Machine-learning estimates (not calculations).

| formula | theory | remark | separation work [J/m2] |
|---|---|---|---|
| orthorhombic Cu2SnTe3 (010) grown on cubic ScPtSb (110), fit 2 | ML-r2SCAN+rVV10 | this method failed a lab check | 1.29 |
| tetragonal InGaAs2 (100) [zincblende (110)] grown on tetragonal NbBO4 (110) | ML-r2SCAN+rVV10 | this method failed a lab check | 0.59 |
| P63mc ZnS(0001)A [4H polytype] on F-43m ZnTe(110) | ML-r2SCAN+rVV10 | this method failed a lab check | 0.55 |
| trigonal MgCl2 (0001) grown on hexagonal Zr2N2S (0001) | ML-r2SCAN+rVV10 | this method failed a lab check | 0.26 |
| Pm-3m SrZrO3(100) on R-3m Ba2NF(0001) | ML-r2SCAN+rVV10 | this method failed a lab check | 1.22 |
| monoclinic SrBi2O4 (100) grown on monoclinic AlGa3N4 (010) [wurtzite (11-20)] | ML-r2SCAN+rVV10 | this method failed a lab check | 0.75 |
| tetragonal FePd (101) grown on cubic CdTe (100) | ML-r2SCAN+rVV10 | this method failed a lab check | 1.58 |
| P63/mmc Pr(0001) on Immm Li2PdO2(011) | ML-r2SCAN+rVV10 | this method failed a lab check | 2.78 |
| Fm-3m ScSb(100) on Fd-3m MgCu2(111), fit 3 | ML-r2SCAN+rVV10 | this method failed a lab check | 1.78 |
| tetragonal KN3 (100) grown on trigonal La2O3 (0001), fit 2 | ML-r2SCAN+rVV10 | this method failed a lab check | 0.54 |
| cubic CaTe (100) grown on orthorhombic Y3GaO6 (110) | ML-r2SCAN+rVV10 | this method failed a lab check | 0.79 |
| tetragonal BaWO4 (001) grown on orthorhombic FeAl6 (001) | ML-r2SCAN+rVV10 | this method failed a lab check | 1.08 |
| orthorhombic Co2Si (101) grown on cubic Si (110) | ML-r2SCAN+rVV10 | this method failed a lab check | 4.05 |
| hexagonal Sr (0001) grown on tetragonal GdVO4 (110) | ML-r2SCAN+rVV10 | this method failed a lab check | 1.48 |
| cubic BaF2 (110) grown on hexagonal Lu (10-10) | ML-r2SCAN+rVV10 | this method failed a lab check | 1.15 |
| hexagonal GaN (0001)B grown on orthorhombic GeAsSe (001) | ML-r2SCAN+rVV10 | this method failed a lab check | 0.81 |
| trigonal La2O2S (0001) grown on tetragonal Ba4As2O (110) | ML-r2SCAN+rVV10 | this method failed a lab check | 0.45 |
| cubic SrHg (100) grown on tetragonal HfO2 (001) | ML-r2SCAN+rVV10 | this method failed a lab check | 1.15 |
| rhombohedral Bi2Se3 (0001) grown on tetragonal TiAlN2 (001) [rock salt (100)] | ML-r2SCAN+rVV10 | this method failed a lab check | 1.30 |
| cubic CsCl (110) grown on cubic AlSb (110) | ML-r2SCAN+rVV10 | this method failed a lab check | 0.33 |
| Fm-3m TaC(100) on P42/mnm SnO2(100), fit 2 | ML-r2SCAN+rVV10 | this method failed a lab check | 1.84 |
| R-3m Ba3As2O8(01-12) on Pmc21 AlInN2(100) [wurtzite (11-20)] | ML-r2SCAN+rVV10 | this method failed a lab check | 1.23 |
| cubic Cu (111) grown on cubic ZrRu (100), fit 4 | ML-r2SCAN+rVV10 | this method failed a lab check | 3.50 |
| cubic ZnGa2O4 (111) grown on orthorhombic SrHfO3 (010), fit 3 | ML-r2SCAN+rVV10 | this method failed a lab check | 2.42 |
| hexagonal CuAlO2 (10-10) grown on tetragonal RuIn3 (001) | ML-r2SCAN+rVV10 | this method failed a lab check | 0.76 |
| cubic MgPd (111) grown on cubic Al (110) | ML-r2SCAN+rVV10 | this method failed a lab check | 3.08 |
| GaSe (0001) (P-6m2) grown on tetragonal Sr4As2O (101) | ML-r2SCAN+rVV10 | this method failed a lab check | 0.38 |
| monoclinic GdTaO4 (001) grown on tetragonal LaOF (001) | ML-r2SCAN+rVV10 | this method failed a lab check | 1.92 |
| P42/n Nb3Si(100) on Pnma Sr3SiO(010) | ML-r2SCAN+rVV10 | this method failed a lab check | 1.89 |
| trigonal Ac2O3 (0001) grown on orthorhombic MgB4 (001), fit 2 | ML-r2SCAN+rVV10 | this method failed a lab check | 1.62 |
| cubic LaMg2 (100) grown on monoclinic MgWO4 (010) | ML-r2SCAN+rVV10 | this method failed a lab check | 1.28 |
| trigonal ZrS2 (0001) grown on cubic GaAs (111)B | ML-r2SCAN+rVV10 | this method failed a lab check | 0.44 |